Surrogate-model predictions

## Si-I, nearest-neighbor pair of a nickel interstitial and a platinum atom occupying a silicon site
surrogate HSE06 results
remark: shallow levels aren't counted
+1/0 level relative to the VBM: 0.25 eV